formula	theory	unrelaxed work of separation [J/m²]
1L-WS2 supported on CuZn (110)	ML-r2SCAN+rVV10	0.53
1L-GaTe supported on Ta (100)	ML-r2SCAN+rVV10	4.34
monolayer WSSe (Se side down) on graphite	ML-r2SCAN+rVV10	0.33
1L-InSe supported on Fe (110)	ML-r2SCAN+rVV10	2.31